formula, space group, case, method, remark, result
"Al0.625Ga0.375P0.625Sb0.375/Al0.1875Ga0.8125As0.125P0.875 heterostructure, strained to InP (001)", -, -, ML-HSE06 + spin-orbit coupling, this method failed a lab check, hole barrier from the first layer into the second 0.13 eV
BaHgSe2, "Pmc2_1, No. 26", substitutional fluorine on the selenium site (F_Se), ML-r²SCAN+rVV10 with HSE06 band edges, further charges may be stable, transition level above valence band (+1/0) 1.23 eV
Y0.4Si0.35Sr0.25O1.55 glass, -, -, ML-r2SCAN meta-GGA, a learned potential made the glass, formation energy -3.41 eV/atom
Ca2YSiSe4, "Pmn2_1, No. 31", -, ML-HSEsol, -, estimated band gap 0.22 eV